Formula  Space group  Method  Plasma frequency [eV]
Ba2Zn2Mn  C2/m  ML-r2SCAN  1.9
Pr6Er3Al3Si7  Cmcm  ML-r2SCAN  2.0
La4AsTeO2  P2/m  ML-r2SCAN+rVV10  2.6
Sr2TiGa2  C2/m  ML-r2SCAN  1.6
Sr4Pt4Ge  P42/n  ML-r2SCAN  2.4
LaYAs2  P4/mmm  ML-r2SCAN+rVV10  1.0
TaVFe2Ir12  P4/mmm  ML-r2SCAN  4.4
Ca6ReSi14Ir4W2  P31m  ML-r2SCAN  2.4
Ca3InSi15Ge3  Pm  ML-r2SCAN  2.4
ScCr2B3Ir3Rh5  P21/m  ML-r2SCAN  2.5
Y4InGa12  Im-3m  ML-r2SCAN  4.4
Sr6Lu7MgZr8  Cmmm  ML-r2SCAN  1.8